Al₂Ge₆S₁₁F₈ (#82), T/K = 300; ML-DFT (r2SCAN); percentage contribution of four-phonon processes to the scattering of heat-carrying phonons: 24.6
Rb₂PdSe₂ (#71), T/K = 300; ML-r2SCAN+rVV10; Wigner coherence term as a percentage of total κL: 3.3